Machine-learning estimates, not calculations

estimated HSE gives a complex of a vacant oxygen site and an interstitial vanadium atom in m-ZrO2 an E_bind for neutral defects (positive = bound) of 1.21 eV.
ML-estimated r²SCAN gives Cr_i diffusion in Y3Al5O12 (space group Ia-3d, no. 230) (garnet, q = +2) a migration barrier of 0.83 eV.
ML-predicted HSE gives a complex of calcium at the gallium position and an interstitial chlorine atom in monoclinic Ga2O3 an E_bind for (Ca_Ga–Cl_i)× formed from Ca_Ga′ + Cl_i• (positive = bound) of 0.87 eV.
ML-predicted HSE gives a complex of an interstitial potassium atom and an interstitial potassium atom in m-HfO2 (remark: shallow levels aren't counted) a charge-state transition level (+2/0) under the CBM of 0.52 eV.
surrogate HSE predicts that a complex of nitrogen at the silicon position and sulfur at the silicon position in 4H-SiC (remark: shallow levels aren't counted) has a charge-state transition level (+1/0) referenced to the VBM of 2.49 eV.
surrogate r²SCAN gives Zr migration by the interstitial mechanism in SiGe (space group F-43m) (ordered zinc-blende, charge +2) a migration barrier of 1.92 eV.
estimated HSE predicts that P on O's site next to Zn on In's site in bixbyite In2O3 (space group Ia-3) (remark: shallow levels aren't counted) has a charge-state transition level (+4/+2) referenced to the VBM of 1.79 eV.
ML-predicted HSE gives S on Si's site next to interstitial Li in diamond cubic Si (space group Fd-3m) an E_bind for (S_Si–Li_i)•• formed from S_Si• + Li_i• (positive = bound) of -0.16 eV.